Properties predicted by machine learning.

[ML-r²SCAN+rVV10 with HSE06 band edges] CuPd(110) on SnO(001) (litharge structure): E_c − E_F at the interface = -0.18 eV
[ML-r²SCAN+rVV10 with HSE06 band edges] rock-salt KF(100)/hexagonal perovskite Ba5Nb4O15(0001) interface: valence band offset E_v(KF) − E_v(Ba5Nb4O15) = -2.05 eV
[ML-r²SCAN with HSE06's shift] non-crystalline Sn17.3In10.9Mg7.1Hf2.3O62.5 (remark: a learned potential made the glass; this method failed a lab check): estimated E_Tauc = 2.63 eV
[ML-r²SCAN+rVV10] Sr3La2Pt4Zn2 in P-3m1: shear modulus of elasticity = 16.9 GPa